Surrogate-model predictions

P4/mmm PdHg(110) on Fd-3m SrPd2(110) was studied in surrogate r²SCAN+rVV10, where its work of separation equals 2.17 J/m². Within surrogate r²SCAN+rVV10, a LiTl(100)/InTe(110) junction is found to have a work of separation of 1.17 J/m². Within surrogate r²SCAN+rVV10, a HoRh(100)/Nd2O2Se(0001) junction (remark: this method failed a lab check: work of separation) is found to have a work of separation of 1.83 J/m². Within surrogate r²SCAN+rVV10, Pm-3m Fe4N(110) on P42/nmc Nb4O5(100) is found to have a work of separation of 3.26 J/m². Within surrogate r²SCAN+rVV10, Fd-3m C(110) on Pmc21 AlGaN2(010) [wurtzite (10-10)] is found to have a work of separation of 2.38 J/m². Within surrogate r²SCAN+rVV10, Co(0001) on a ThO2(110) (fluorite structure) substrate (remark: this method failed a lab check: a work of adhesion's change between two substrates) is found to have a work of separation of 1.09 J/m². a BiGaO3(001)/HfO2(010) [Pbca] junction was studied in surrogate r²SCAN+rVV10, where its work of separation equals 2.17 J/m². a Ti3Ge(110)/Th(100) junction was studied in surrogate r²SCAN+rVV10, where its work of separation equals 2.67 J/m². Within surrogate r²SCAN+rVV10, a Ta5Si3(110)/TaSe3(001) junction is found to have a work of separation of 2.47 J/m². Within surrogate r²SCAN+rVV10, a Hf5Si3(0001)/GaAs(111)A junction (remark: this method failed a lab check: work of separation) is found to have a work of separation of 2.98 J/m². Within surrogate r²SCAN+rVV10, a CoSn2(110)/Y2Si2O7(010) junction (remark: this method failed a lab check: work of separation) is found to have a work of separation of 0.91 J/m². a Zr5Al3C(0001)/KHoS2(0001) junction was studied in surrogate r²SCAN+rVV10 (remark: this method failed a lab check: work of separation), where its work of separation equals 1.17 J/m². Within surrogate r²SCAN+rVV10, a Pt2Te3(0001)/PtS(100) junction (remark: this method failed a lab check: work of separation) is found to have a work of separation of 1.1 J/m². a NbIr(100)/Mo3B2(110) junction was studied in surrogate r²SCAN+rVV10, where its work of separation equals 5.58 J/m². Within surrogate r²SCAN+rVV10, Ta(110) on a PbWO4(101) (scheelite structure) substrate (remark: this method failed a lab check: a work of adhesion's change between two substrates) is found to have a work of separation of 1.15 J/m². a Bi2Ir2O7(111)/InSe(0001) [P6_3/mmc] junction was studied in surrogate r²SCAN+rVV10 (remark: this method failed a lab check: work of separation), where its work of separation equals 0.35 J/m². a HoNiSb(110)/LaYO3(001) junction was studied in surrogate r²SCAN+rVV10, where its work of separation equals 1.98 J/m². Within surrogate r²SCAN+rVV10, P3121 GaPO4(0001) on Pnma SrCaSi(001) is found to have a work of separation of 2.93 J/m². Within surrogate r²SCAN+rVV10, a HfN(100)/AgAlTe2(103) junction (remark: this method failed a lab check: work of separation) is found to have a work of separation of 1.28 J/m². Within surrogate r²SCAN+rVV10, a TbTe(100)/ScNiSb(100) junction (remark: this method failed a lab check: work of separation) is found to have a work of separation of 1.61 J/m². I-43d Sc4C3(110) on R-3 ZnTiO3(10-14) was studied in surrogate r²SCAN+rVV10, where its work of separation equals 3.04 J/m². Within surrogate r²SCAN+rVV10, Pm-3m RbCaF3(110) on F-43m CdTe(110) is found to have a work of separation of 0.63 J/m². Within surrogate r²SCAN+rVV10, an ε-GaSe(0001)/SrGa2Te4(110) junction is found to have a work of separation of 0.21 J/m². a Ni3P(101)/Ni3B(001) junction was studied in surrogate r²SCAN+rVV10, where its work of separation equals 4.11 J/m². a TiAl3(001)/PtAs2(100) junction was studied in surrogate r²SCAN+rVV10 (remark: this method failed a lab check: work of separation), where its work of separation equals 2.79 J/m². Within surrogate r²SCAN+rVV10, a SrCaGe(001)/AlPO4(0001) junction is found to have a work of separation of 2.19 J/m². P63/mmc Re(0001) on Pnma Co2Si(101) was studied in surrogate r²SCAN+rVV10, where its work of separation equals 5.3 J/m². Within surrogate r²SCAN+rVV10, an AuZn(110)/HfB2(10-11) junction is found to have a work of separation of 2.82 J/m². Within surrogate r²SCAN+rVV10, a V(100)/Ba2BiSbO6(11-20) junction (remark: this method failed a lab check: work of separation) is found to have a work of separation of 3.53 J/m². Within surrogate r²SCAN+rVV10, a RhTe(10-10)/Au(100) junction is found to have a work of separation of 1.27 J/m². I4/m Ti4O5(001) on P4/mmm TiAlN2(001) [rock salt (100)] was studied in surrogate r²SCAN+rVV10, where its work of separation equals 3.77 J/m². a Cr3C2(001)/Co2Si(100) junction was studied in surrogate r²SCAN+rVV10, where its work of separation equals 5.07 J/m².